# Output of a DFT surrogate for real and hypothetical materials (not first-principles results)

ReGd₃O₈ in Cmcm was studied in ML-HSE06 hybrid DFT, where its high-frequency relative permittivity equals 4.64. Sr₂BaCs₆Ge₃O₁₂ in P2₁/c was studied in ML-r2SCAN meta-GGA, where its high-frequency relative permittivity equals 3.10. Mg₂KCsH₂F₄ in Pmmm was studied in ML-r2SCAN and r2SCAN+rVV10, where its high-frequency relative permittivity equals 2.42. Tl₂B₁₂H₁₂ in Fm3̄ was studied in ML-HSE06 hybrid DFT, where its high-frequency relative permittivity equals 3.10. Within ML-r2SCAN meta-GGA, WNb₂MnLi₄O₁₂ in P1 is found to have a high-frequency dielectric constant ε_∞ (r2SCAN) of 5.92. Within ML-r2SCAN meta-GGA, Nb₅Ba₃O₁₄N in P4bm is found to have a high-frequency relative permittivity of 5.18. NaMoO₅P in C2/c was studied in ML-HSE06 hybrid DFT, where its high-frequency relative permittivity equals 5.43. Within ML-r2SCAN+U and HSE06, Tl2SnMoF7 in P3c1 is found to have a high-frequency relative permittivity of 3.19. Within ML-HSE06 hybrid DFT, NiSb2F12 in P-1 is found to have a high-frequency relative permittivity of 2.18. Within ML-HSE06, on the structure from r2SCAN+U, Ge2Te3O8 in R3m is found to have a high-frequency relative permittivity of 3.88. Within ML-HSE06 hybrid DFT, ZrRuO₄ in Cmmm is found to have a high-frequency relative permittivity of 6.16. Ca3Te2S in P-3m1 was studied in ML-r2SCAN and r2SCAN+rVV10, where its high-frequency relative permittivity equals 5.54. Cu₄Ga₃InSe₇ in Cmc2₁ was studied in ML-r2SCAN and r2SCAN+rVV10, where its high-frequency relative permittivity equals 10.0. Bi6In11NbO28 in C2 was studied in ML-r2SCAN meta-GGA, where its high-frequency relative permittivity equals 5.06. Within ML-r2SCAN meta-GGA, Cd₂BaO₃ in Immm is found to have a high-frequency dielectric constant ε_∞ (r2SCAN) of 4.91. Mo₃Cu₂O₈ in P6₃mc was studied in ML-HSE06 hybrid DFT, where its high-frequency relative permittivity equals 7.53. Within ML-r2SCAN and r2SCAN+rVV10, ZnLaCsSe₃ in Cmcm is found to have a high-frequency relative permittivity of 4.90. Ba2InNbO6 in Fm-3m was studied in ML-r2SCANh, where its high-frequency relative permittivity equals 4.32. Within ML-r2SCAN and r2SCAN+rVV10, TlDy₃Cs₂Se₆ in P1̄ is found to have a high-frequency relative permittivity of 5.64. Mg₉Y₆As₈P₄ in Fmmm was studied in ML-HSE06 hybrid DFT, where its high-frequency relative permittivity equals 9.8. C₆H₁₂CaO₁₄P₂ in P1̄ was studied in ML-r2SCAN+rVV10 and HSE06, where its high-frequency relative permittivity equals 2.50. Within ML-r2SCAN+U+rVV10 and HSE06, RbAuF₆ in P1̄ is found to have a high-frequency relative permittivity of 2.50. HfBaGe₂O₇ in C2 was studied in ML-HSE06 hybrid DFT, where its high-frequency relative permittivity equals 3.32. Within ML-r2SCAN meta-GGA, SrAs₂O₄ in P1 is found to have a high-frequency dielectric constant ε_∞ (r2SCAN) of 3.30.